Rough figures, taken from calculations and perturbed at random.

In this work, the energy of the highest saddle point for an impurity jump for V_{Ni}-mediated Nb_{Ni} diffusion in nickel disilicide (NiSi2) (Fm-3m, fluorite-type) (remark: The r2SCAN search in 96 sites also met a path whose top is at only about 2.6 eV) at the approximate r²SCAN level is about 2.4 eV.
As for Ge migration by the vacancy mechanism in NiSi (Pnma, orthorhombic, on Ni's site, paired with a vacancy of Ni), the energy of the highest saddle point for an impurity jump with approximate r²SCAN comes out at 1.62 eV.
Our approximate r²SCAN estimate of the energy of the highest saddle point for an impurity jump for V_{Ga}-mediated Y_{Ga} diffusion in gallium(III) nitride (GaN) (q=-3) is 0.7 eV.
Method: approximate r²SCAN; property: energy of the highest saddle point for an impurity jump; structure: V_{Au}-mediated Ta_{Au} diffusion in gold (Au); value: 1.8 eV.
For V_{O}-mediated C_{O} diffusion in silicon dioxide (SiO2) (P3_221, α-quartz, q=-2) (remark: The r2SCAN search in the smaller supercell gave a path whose top lies 0.4 eV above this path's highest saddle in that same cell; In r2SCAN a form with the empty site further from the guest, or the host further rearranged, lies up to 0.8 eV below the lowest compact form; The r2SCAN search in 72 sites also met a path whose top is at only about 4.2 eV; The lowest form's or the saddle's largest moves, in the smaller cell and then in HSE06, add up to over 0.8 Å, so HSE06's value is less sure), we find the approximate HSE energy of the highest saddle point for an impurity jump to be about 4.21 eV.
In the case of F migration by the vacancy mechanism in ZrO2 (P42/nmc, tetragonal, on O's site, paired with a vacancy of O, charge +3) (remark: The guest and the vacancy have formal charges of one sign, so they may repel, and be kept together only by the definition), the energy of the highest saddle point for an impurity jump from approximate HSE is 0.22 eV.
Based on approximate HSE, the energy of the highest saddle point for an impurity jump for Mg migration by the vacancy mechanism in Al2O3 (R-3c, corundum, on Al's site, paired with a vacancy of Al, charge -4) (remark: 1 of the search's elastic bands or relaxations gave no result, which could hide a lower path; The guest and the vacancy have formal charges of one sign, so they may repel, and be kept together only by the definition) is estimated at 2.2 eV.
The approximate r²SCAN value of the energy of the highest saddle point for an impurity jump for V_{Rh}-mediated Nb_{Rh} diffusion in metallic rhodium (Rh) is 1.84 eV.
Approximate r²SCAN energy of the highest saddle point for an impurity jump for V_{B}-mediated Al_{B} diffusion in boron monoarsenide (BAs) (F-43m, zinc-blende, q=-3) (remark: The r2SCAN search in 216 sites also met a path whose top is at only about 3.4 eV): about 1.3 eV.
For V_{Ti}-mediated Hf_{Ti} diffusion in titania (TiO2) (P4_2/mnm, rutile, q=-4), we find the approximate r²SCAN energy of the highest saddle point for an impurity jump to be about 2.1 eV.
Question: For Mg migration by the vacancy mechanism in Y2O3 (Ia-3, bixbyite, on Y's site, paired with a vacancy of Y, charge -4) (remark: The guest and the vacancy have formal charges of one sign, so they may repel, and be kept together only by the definition), what is the energy of the highest saddle point for an impurity jump in approximate HSE? Answer: 1.1 eV.
The value we adopt for the approximate HSE energy of the highest saddle point for an impurity jump of V_{Sc}-mediated Zn_{Sc} diffusion in scandium(III) oxide (Sc2O3) (Ia-3, bixbyite, q=-4) (remark: The guest and the vacancy have formal charges of one sign, so they may repel, and be kept together only by the definition) is about 1.88 eV.
Based on approximate HSE, the energy of the highest saddle point for an impurity jump for V_{Cd}-mediated Si_{Cd} diffusion in cadmium(II) telluride (CdTe) (q=0) is estimated at about 2.37 eV.
This section concerns V_{Se}-mediated S_{Se} diffusion in tungsten(IV) selenide (WSe2) (P6_3/mmc, bulk 2H, q=0), whose energy of the highest saddle point for an impurity jump in approximate HSE is about 3.70 eV.
We consider In migration by the vacancy mechanism in ZrN (Fm-3m, rock-salt, on Zr's site, paired with a vacancy of Zr), for which the approximate r²SCAN energy of the highest saddle point for an impurity jump is about 1.35 eV.
Entry for V_{Ni}-mediated Ti_{Ni} diffusion in nickel disilicide (NiSi2) (Fm-3m, fluorite-type) (remark: In r2SCAN the search met a form with two or more host atoms on other elements' sites, 1.3 eV under the path's top; The r2SCAN search in 96 sites also met a path whose top is at only about 2.2 eV): approximate r²SCAN energy of the highest saddle point for an impurity jump = 2.72 eV.
The entry for V_{C}-mediated B_{C} diffusion in carborundum (SiC) (F-43m, 3C, q=+1) records the approximate HSE energy of the highest saddle point for an impurity jump as about 3.8 eV.
The value we adopt for the approximate r²SCAN energy of the highest saddle point for an impurity jump of V_{Ag}-mediated W_{Ag} diffusion in elemental silver (Ag) (remark: The lowest form has the vacancy as far from the guest as the definition allows, so they may repel, and be kept together only by the definition) is 1.11 eV.
